Estimates from a network trained on simulations:

[ML-HSE06 + spin-orbit coupling] InP/In0.4375Al0.5625As0.125Sb0.875 on GaSb(001) (remark: this method failed a lab check): valence-band offset (InP minus In₀.₄₃₇₅Al₀.₅₆₂₅As₀.₁₂₅Sb₀.₈₇₅) = -0.67 eV
[ML-r2SCAN meta-GGA] AuGa2 on β-Ga2O3(010): interface energy per unit area = 1.15 J m⁻²
[ML-r2SCAN+rVV10 with HSE06 band edges] single-layer h-BN/1T-TaS₂ (remark: this method failed a lab check): n-type SBH = 3.93 eV
[ML-r2SCAN with hybrid band edges] TbInO₃ on a GaN substrate (remark: a learned potential made the glass; this method failed a lab check; 4f levels left out): ΔE_c (TbInO₃ minus GaN) = -0.52 eV
[ML-HSE06 + spin-orbit coupling] In₀.₅Al₀.₀₆₂₅Ga₀.₄₃₇₅P/MgS₀.₈₇₅Te₀.₁₂₅ grown on Ge(110) (remark: this method failed a lab check): conduction-band offset (MgS₀.₈₇₅Te₀.₁₂₅ minus In₀.₅Al₀.₀₆₂₅Ga₀.₄₃₇₅P) = 0.32 eV
[ML-r2SCAN+rVV10] Sr₅Zr₂Hf₂WN₁₀ in P4: heat of formation = -1.51 eV/atom
[ML-HSE06 hybrid DFT] Nd₃AlCu₂O₈ in P4mm: clamped-ion dielectric permittivity ε(∞) = 4.51
[ML-HSE06 hybrid DFT] (110) Ge₂IrO₆ surface in P4₂/mnm, from the bulk band edges: ionization potential = 7.96 eV
[ML-r2SCAN with HSE06's shift] non-crystalline (Al₂O₃)₀.₄(Y₂O₃)₀.₂₆₇(SiO₂)₀.₃₃₃ (remark: a learned potential made the glass; this method failed a lab check): predicted E_Tauc = 6.07 eV
[ML-r2SCAN+rVV10] non-crystalline (P₂O₅)₀.₃₄₈(SiO₂)₀.₂₉₈(BaO)₀.₂₈₄(La₂O₃)₀.₀₇₁ (remark: a learned potential made the glass): Young's modulus = 47.9 GPa
[ML-r2SCAN+rVV10 with HSE06 band edges] P63/mmc Zr(10-10) on Cm ScAl3N4(010) [wurtzite (11-20)] (remark: this method failed a lab check): n-type SBH = 2.05 eV
[ML-r2SCAN with HSE06's shift] non-crystalline (SiO₂)₀.₇₅(Y₂O₃)₀.₁₈₈(B₂O₃)₀.₀₆₃ (remark: a learned potential made the glass; this method failed a lab check): predicted E_Tauc = 6.58 eV
[ML-r2SCAN meta-GGA] (010) Ta₂O₅ surface in C2/m, from the bulk band edges: ionization potential = 6.92 eV
[ML-r2SCAN meta-GGA] Rb₅DyO₄ in Pmmn: bulk modulus = 28.9 GPa
[ML-r2SCAN with HSE06 band edges] ordered CuAlTe₀.₅S₁.₅ in C2, P dopant on a S site, in the growth that favours it most (remark: further charges may be stable): midgap formation energy = 0.66 eV
[ML-HSE06 hybrid DFT] (110) Rb₆Mg₃Zn₂CdAs₆ surface in Pc, from the bulk band edges: ionization potential = 2.89 eV
[ML-r2SCAN meta-GGA] (311) C₆H₇N₃O surface in C2/c: surface formation energy = 0.13 J m⁻²
[ML-r2SCAN meta-GGA] Tl₂Sr₂TiNb₂O₁₀ in Ccc2: clamped-ion dielectric permittivity ε(∞) = 4.98
[ML-r2SCAN meta-GGA] GaAs(100)/IrGa interface: interface energy per unit area = 0.83 J m⁻²
[ML-r2SCAN+rVV10 with HSE06 band edges] BaYCuSe3 in Cmcm, Mg on Cu's site, in the growth that favours it most (remark: further charges may be stable): midgap formation energy = 0.32 eV
[ML-r2SCAN+rVV10] single-layer Bi₂Te₃/Ag(100): work per unit area to rigidly separate the interface = 0.82 J m⁻²
[ML-r2SCAN meta-GGA] KAgCl4 in C2/c, (010) surface: ionization potential = 7.36 eV
[ML-PBEsol + spin-orbit coupling] MgPtBi in Imm2: ρ(300 K) = 28.7 μΩ·cm
[ML-r2SCAN with HSE06 band edges] Si(110)/Ti₃Ga interface, with Sr segregation (remark: this method failed a lab check): n-type SBH = 0.23 eV